Values estimated by a neural network for known or invented materials (not first-principles results):

Li$_{3}$Sb (lithium antimonide) (Pmmn, no. 59) was studied in ML-r²SCAN (remark: without LO-TO splitting), where its highest zone-center phonon equals 398 cm-1.